Machine-learning estimates, not calculations

Crystal, System, Theory, Binding energy with pair and constituents neutral [eV]
3C-SiC, nearest-neighbor pair of Cl at a C site and C in place of one Si atom, ML-HSE06, 2.43